Machine-learning estimates, not calculations

[ML-r²SCAN+rVV10] NdB6(111) on top of Cu3Au(111): W_sep = 2.04 J/m^2
[ML-r²SCAN+rVV10] NiAs(10-11) on top of PtTe(0001): W_sep = 1.21 J/m^2
[ML-r²SCAN+rVV10] TaN(10-11) (P-6m2) on top of Ru2Si(001): W_sep = 4.53 J/m^2
[ML-r²SCAN+rVV10] P4/mmm PdHg(101) on Pnnm Pd2B(101): W_sep = 2.47 J/m^2
[ML-r²SCAN+rVV10] WN(10-12) on top of W2B(001): W_sep = 5.85 J/m^2
[ML-r²SCAN+rVV10] ZrIr3(100) on top of PbSe(100) (remark: this method failed a lab check: work of separation): W_sep = 2.43 J/m^2
[ML-r²SCAN+rVV10] IrGe(101) on top of InN(10-10) (remark: this method failed a lab check: work of separation): W_sep = 2.12 J/m^2
[ML-r²SCAN+rVV10] TiSi2(010) (Fddd) on top of monoclinic MoO2(10-1): W_sep = 2.6 J/m^2
[ML-r²SCAN+rVV10] RbTbS2(10-14) on top of HfS3(001): W_sep = 0.29 J/m^2
[ML-r²SCAN+rVV10] CaTiO3(100) on top of cubic GaN(110): W_sep = 1.65 J/m^2
[ML-r²SCAN+rVV10] Pm-3m VRh3(111) on R-3m Ba3P2O8(0001) (remark: this method failed a lab check: work of separation): W_sep = 0.86 J/m^2
[ML-r²SCAN+rVV10] P41212 TeO2(101) on Pnnm PtO2(010): W_sep = 0.5 J/m^2